Task: estimate the ML-r2SCAN with hybrid band edges result for a-Al0.8Sm0.2O1.09N0.27/InGaP2 (remark: a learned potential made the glass; this method failed a lab check; 4f levels left out).
Answer: conduction-edge offset (Al0.8Sm0.2O1.09N0.27 relative to InGaP2) 1.9 eV

Q: What does ML-r²SCAN give for the Y2Sb(001) surface [Pnma]?
A: The WF is 3.2 eV.

Task: estimate the ML-HSE result for the MnPd2(P2O7)2(001) surface [P-1] (from the bulk band edges).
Answer: VBM depth below vacuum 8.1 eV

Task: estimate the ML-r²SCAN result for Ra3MoO6 [Fm-3m] (evaluated at temperature T = 300 K).
Answer: lattice contribution to thermal conductivity in the isotopically pure limit 1.7 W/(m K)

Task: estimate the ML-HSE result for PbSn3Se4 [Pm].
Answer: predicted E_g 1.0 eV

Q: What does ML-r2SCAN+D3 give for a-Te0.39Ge0.3Se0.2As0.11 (remark: a learned potential made the glass)?
A: The formation energy per atom (ΔE_f) is 0.0 eV per atom.

Task: estimate the ML-HSE06 on a learned potential's paths result for Zn vacancy (V_{Zn}) diffusion in ZnLu2Te4 [Ia-3d] (ion charge: 2, path: the easiest).
Answer: migration energy 1.1 eV

Task: estimate the ML-r2SCAN+rVV10 with HSE06 band edges result for Pm-3m TiRu(111) on P-4m2 Ga2AsP(100) [zincblende (110)] (remark: this method failed a lab check).
Answer: electron barrier height 1.0 eV

Q: What does an ML model of a learned potential give for a-S0.48Te0.33As0.12Si0.07?
A: The dens. is 3.8 g/cm^3.

Task: estimate the ML-r²SCAN result for an InTa gate on a-ZrO2, with 4.5 O/nm² at the interface (remark: a learned potential made the glass; this method failed a lab check).
Answer: EWF 4.1 eV

Q: What does ML-PBEsol+U give for Tm10Nb5W6O36 [C2/m]?
A: The static k value is 20.

Task: estimate the ML-r²SCAN result for AlGaTeS [C2/c].
Answer: average lattice thermal conductivity κ_L at 300 K without isotope scattering (Boltzmann transport equation, r2SCAN) 8 W/(m K)